Estimates, from a fitted model

For each compound: ML-estimated forbidden gap [electronvolts]; ML-estimated Debye characteristic temperature [K]; ML-estimated thermal conductivity [W/(m K)]; ML-estimated Young's modulus [gigapascals]; ML-estimated volume per atom [Å³ per atom]
Ba3Tb2CoO5F5 | 2.57 332 1.74 110 15.37
Ti2AgPS10 | 1.58 240 1.20 34.1 22.4
Y2HfSc6S14 | 1.61 363 1.52 101 20.4
K4TeO5 | 3.34 339 1.78 65 16.86
Ba2RbNb3O10 | 3.26 383 1.64 137 15.05
TaVS5 | 0.72 247 2.26 52 21.3
H3N2 | 5.76 343 3.02 18.0 8.13
Sn2BS | 1.03 254 19.4 75 20.6
Cs2SnCl5.8Br0.2 | 4.46 131 0.72 13.5 31.1
Al0.44Ga0.56P | 2.37 464 29.9 129 20.4
K12As4O13 | 4.41 281 1.44 36.1 18.96
Sr3SbB3Ge2O14 | 4.86 464 1.72 121 12.34
KLu7Se11 | 1.92 198 1.78 62 27.2
Be0.5Mg0.5Se | 4.29 327 8.6 72 21.0
Nd(SbS2)2 | 1.39 237 0.90 53 24.4
Li4GaS4 | 3.74 392 3.21 57 18.04
VI1.6Br0.4 | 2.87 149 1.39 28.4 30.7
Ba2Cu4Sn3Se8S2 | 1.48 212 0.59 52 25.6
Ba2Ir8Cr2Cu2Se23 | 0.46 219 1.16 84 21.2
CdTeI | 2.03 134 0.56 26.0 34.7
Rb3Bi0.3As1.7Cl9 (P-3m1) | 2.80 172 0.454 20.2 29.7
Ge0.59Ti0.41O2 | 3.43 654 6.6 239 10.69
Cd3In2Te6 | 1.33 154 1.19 35.7 33.9
Cs0.8N0.2F | 3.72 134 0.406 17.9 24.8